Surrogate-model predictions

Formula & Symmetry & Case & Theory & Result \\
\hline
diamond cubic Si & Fd-3m & V_Si-Na_i pair & ML-estimated HSE06 & binding energy (positive if they attract) (v_Si(-2) + Na_i(+1) + e⁻ → v_Si–Na_i(-2)) 1.46 eV \\
zinc-blende InP & - & single La atom replacing In and the Sn-on-In substitution side by side & ML-estimated HSE06 & equilibrium binding energy at the conduction band's bottom 0.03 eV \\
zinc-blende SiC & - & C_Si-Zn_Si complex & ML-estimated HSE06 & energy lowering upon pairing, C_Si(0) + Zn_Si(+1) → C_Si–Zn_Si(+1) 0.37 eV \\
beta-Si3N4 & P63/m & Ca on Si's site next to O on N's site & estimated HSE06 & binding energy for all-neutral constituents 5.15 eV \\